# Learned estimates of DFT results for real and hypothetical materials (not calculations)

InGaSGe in R3m was studied in ML-r²SCAN+rVV10, without spin-orbit coupling, averaged at 300 K, over all directions, where its mean hole mass equals 0.34 mₑ.
Within ML-r²SCAN+rVV10, K4Y3NpS8 in R-3m is found to have a hole mass of 2.83 m_e.
YMnInBr₆ in P3̄1c was studied in ML-r²SCAN+U+rVV10, where its hole mass equals 0.93 m_e.
Rb₄CaNp₃O₁₂ in Im3̄m was studied in ML-r²SCAN, where its hole mass equals 26.1 m_e.
Within ML-r²SCAN, Bi₂Mo₃O₁₂ in Pba2 is found to have a hole mass of 3.5 m_e.
Within ML-r²SCAN+rVV10, Rb3Au3As2 in R-3m is found to have a hole mass of 0.79 m_e.
C₉H₁₄N₃O₁₀S₃In in P1̄ was studied in ML-r²SCAN+rVV10, where its hole mass equals 10.5 m_e.
Within ML-r²SCAN, Rb₂U₂O₇ in P2₁/c is found to have a hole mass of 3.8 m_e.
Within ML-HSE06 with spin-orbit coupling where it matters, averaged at 300 K, over all directions, CsSc₁₃Ti₆S₃₂ in P2/m (carriers: holes) is found to have a mean hole mass in HSE06 of 1.11 mₑ.
Mg2Ga2PN5 in P1 was studied in ML-r²SCAN+rVV10, where its hole mass equals 1.61 m_e.
Li₂ThN₂ in P3̄m1 was studied in ML-r²SCAN, where its hole mass equals 1.11 m_e.
Within ML-HSE06 with spin-orbit coupling where it matters, averaged at 300 K, over all directions, Dy₂MgSi₂Ge₂S₁₀ in P1̄ is found to have a mean hole mass in HSE06 of 1.83 mₑ.
Within ML-r²SCAN+U, FrNiPdF5 in I41/acd is found to have a hole mass of 3.07 m_e.
Within ML-r²SCAN, Ba₃PdSb₂ in Pnma is found to have a hole mass of 0.56 m_e.
K₃BiS₃ in P2₁3 was studied in ML-r²SCAN+rVV10, where its hole mass equals 11.8 m_e.
Within ML-r²SCAN+rVV10, YTeBr in Pmmn is found to have a hole mass of 0.49 m_e.
Within ML-r²SCAN, Na₃In₃SnPd₂F₁₈ in C2/c is found to have a hole mass of 20.3 m_e.
Na6CdGe3P3Se13 in P21/c was studied in ML-r²SCAN+rVV10, where its hole mass equals 2.88 m_e.
Ba₂Sm₂ZnMn₂TiO₁₁ in P1 was studied in ML-r²SCAN, where its hole mass equals 0.94 m_e.
Within ML-r²SCAN+rVV10, without spin-orbit coupling, averaged at 300 K, over all directions, Mg₃CdS₄ in P4̄3m is found to have a mean hole mass of 1.54 mₑ.
Y₃NO₃ in R3m was studied in ML-r²SCAN, where its hole mass equals 2.82 m_e.
CdSi₂PbBr₆F₆ in P2₁/c was studied in ML-r²SCAN, where its hole mass equals 3.05 m_e.
Within ML-r²SCAN+rVV10, Cs₂IrBrCl₅ in I4mm is found to have a hole mass of 4.0 m_e.
Within ML-r²SCAN+rVV10, Sr₅PbTe₆ in C2/m is found to have a hole mass of 1.09 m_e.